Learned estimates of DFT results (not first-principles results):

| Compound | Space group | Theory | Interband part of Im ε(ω) at a photon energy of 0.75 eV |
|---|---|---|---|
| SrSc4Ni5 | P4/mmm, No. 123 | ML-r²SCAN | 42.2 |
| DyTiFe11 | Imm2 | ML-r²SCAN | 53 |
| Ba8Pd4Pt | R-3m, No. 166 | ML-r²SCAN | 23.7 |
| La3PbSb8 | R3m, No. 160 | ML-r²SCAN | 40.6 |
| MgIn5 | Cmmm, No. 65 | ML-r²SCAN | 119 |
| Ba3Pd2Cd2P4 | P-3m1, No. 164 | ML-r²SCAN | 6.7 |
| Pt2Ni3Zn4 | C2/m | ML-r²SCAN | 47.1 |
| Ca2GaCu5Rh7Pb3 | Pm, No. 6 | ML-r²SCAN | 51.0 |
| Pd2AlSi4 | R-3m, No. 166 | ML-r²SCAN | 29.1 |
| Eu3Mg2Ni4 | C2/m, No. 12 | ML-r²SCAN | 46.7 |
| K2Hf8Sc4CuTe3 | P2/m, No. 10 | ML-r²SCAN | 23.5 |
| CaIrZnGa | Cmc2_1, No. 36 | ML-r²SCAN | 43.7 |